Surrogate-model predictions

[surrogate r2SCAN+rVV10] GdTaO4(010) (P2/c) with a KAgO(110) (I4/mmm) overlayer: ideal work of separation (W_sep) = 0.52 J/m2